Machine-learning estimates, not calculations

germanium, Cu at an interstitial site next to the H_i defect / surrogate HSE06 / binding energy for Cu_i(+1) + H_i(-1) → Cu_i–H_i(0) 1 eV
cubic In2O3, substitutional As on the O sublattice next to Ca on the In site / surrogate HSE06 / binding energy of the pair in charge state 0 0.73 eV
zinc-blende BN, nearest-neighbor pair of Si replacing a N atom and a Be_B substitution / ML-predicted HSE06 / E_B (neutral) 2.2 eV
fluorite CeO2, Ti occupying one Ce site and Li at an interstitial site on neighbouring sites / ML-predicted HSE06 / reaction energy gain for Ti_Ce(+1) + Li_i(+1) → Ti_Ce–Li_i(+2) 0.53 eV
Si-I, Fe_i interstitial paired with a H_i interstitial / estimated HSE06 / binding energy of the complex formed via Fe_i(+1) + H_i(-1) → Fe_i–H_i(0) 1.53 eV
monoclinic HfO2 [P21/c], Fe on Hf's site next to Si on Hf's site / ML-predicted HSE06 / binding energy (attraction positive) for Fe_Hf(+1) + Si_Hf(+1) → Fe_Hf–Si_Hf(+2) 0.17 eV
cubic Sc2O3 [Ia-3], substitutional Cu on the Sc site and a single Cl interstitial on neighbouring sites / estimated HSE06 / fixed-charge binding energy for Cu_Sc(-1) + Cl_i(0) → Cu_Sc–Cl_i(-1) 1.7 eV
wurtzite AlN [P63mc], Ti_Al-K_i complex / estimated HSE06 / energy lowering upon pairing, Ti_Al(-1) + K_i(+1) + e⁻ → Ti_Al–K_i(-1) 1.2 eV
β-Si3N4, Mg on the Si site beside substitutional La on the Si sublattice / ML-estimated HSE06 / binding energy (positive if they attract) (La_Si(+1) + Mg_Si(0) → La_Si–Mg_Si(+1)) 1.64 eV
hexagonal La2O3 [P-3m1], nearest-neighbor pair of sodium substituting for lanthanum and germanium at a lanthanum site / estimated HSE06 / binding energy (positive if they attract) (Fermi level at the conduction band's bottom) -0.48 eV
tetragonal GeO2, Cr at an interstitial site directly beside interstitial Li / surrogate HSE06 / neutral-state association energy 0.55 eV
zinc-blende ZnTe, substitutional F on the Te site adjacent to Al at a site normally held by Zn / surrogate HSE06 / binding energy for all-neutral constituents 1.72 eV
crystalline InGaZnO4, with Ga and Zn ordered in rows, Hf on Zn's site next to Sn on In's site / surrogate HSE06 / binding energy (positive if they attract) (Hf_Zn(+2) + Sn_In(+1) → Hf_Zn–Sn_In(+3)) -0.5 eV
4H-SiC [P63mc], complex of a Ru_C substitution and an extra, interstitial fluorine atom / ML-HSE06 / binding energy evaluated at mid-gap 1.81 eV
alpha-Al2O3, Sn on Al's site next to Zr on Al's site / ML-estimated HSE06 / stabilization energy of the pair in Sn_Al(-1) + Zr_Al(0) → Sn_Al–Zr_Al(-1) 1.14 eV
zircon-type ZrSiO4, Cr_i interstitial paired with an extra, interstitial Fe atom / surrogate HSE06 / binding energy with pair and constituents neutral 0.81 eV
litharge-type SnO, Na on the Sn sublattice directly beside Hf at a site normally held by Sn / ML-HSE06 / charge-conserving binding energy for Hf_Sn(0) + Na_Sn(-1) → Hf_Sn–Na_Sn(-1) 0.02 eV
cubic BAs, 1NN complex of substitutional N on the As site with Te substituting for As / ML-predicted HSE06 / binding energy when E_F lies at the conduction band's bottom 0.69 eV
hexagonal GaN, C_N-N_i complex / surrogate HSE06 / energy lowering upon pairing, C_N(+1) + N_i(+3) → C_N–N_i(+4) 3.56 eV
zinc-blende InP, Hf on In's site next to Y on In's site / estimated HSE06 / binding energy associated with Hf_In(+1) + Y_In(0) → Hf_In–Y_In(+1) 0.02 eV
diamond, nearest-neighbor pair of a C atom at an interstitial site and a Se atom occupying a C site / estimated HSE06 / complex binding energy for total charge +1 3.15 eV
In0.5Ga0.5As, with In and Ga in alternate (001) planes (the real alloy is mostly random), substitutional Si on the In site paired with a single Na atom replacing Ga at nearest-neighbour distance / ML-estimated HSE06 / binding energy (positive if they attract) (between neutral defects) 1.21 eV
rhombohedral LaAlO3, Na_Al-Si_Al complex / estimated HSE06 / defect-pair binding energy for Na_Al(+1) + Si_Al(+1) → Na_Al–Si_Al(+2) 0.26 eV
monoclinic ZrO2, nearest-neighbour configuration of one Ga atom in place of a host Zr atom and Ba on the Zr sublattice / ML-predicted HSE06 / pair binding energy at total charge -3 0.41 eV
α-quartz SiO2, Mg on Si's site next to interstitial O / ML-estimated HSE06 / binding energy for Mg_Si(-2) + O_i(0) → Mg_Si–O_i(-2) 0.6 eV
β-Ga2O3, Zr on Ga's site next to interstitial Cl / ML-predicted HSE06 / binding energy (positive if they attract) (Zr_Ga(+1) + Cl_i(+1) → Zr_Ga–Cl_i(+2)) -0.18 eV
rutile TiO2, beryllium on the titanium site next to a Zr_Ti substitution / ML-predicted HSE06 / binding energy (positive if they attract) (Be_Ti(-2) + Zr_Ti(0) → Be_Ti–Zr_Ti(-2)) 0.03 eV
tungstenite (WS2) [P63/mmc], first-neighbour pair formed by substitutional Nb on the W site and Na at an interstitial site / ML-HSE06 / neutral binding energy 1.97 eV
zincite (ZnO), Cl_O-Si_Zn pair / ML-estimated HSE06 / pair binding energy for a Fermi level at the valence band's top -1.72 eV
2H-MoS2 [P63/mmc], Si on the Mo site next to a K interstitial / ML-predicted HSE06 / binding energy (positive if they attract) (between neutral defects) 1.76 eV
zinc-blende ZnS, single Cu interstitial immediately neighbouring substitutional Al on the Zn site / ML-predicted HSE06 / binding energy (positive if they attract) (between neutral defects) 1.43 eV
wurtzite BeO [P63mc], Cl_i interstitial beside a K_Be substitution / ML-predicted HSE06 / binding energy (positive if they attract) (Fermi level at mid-gap) 1.78 eV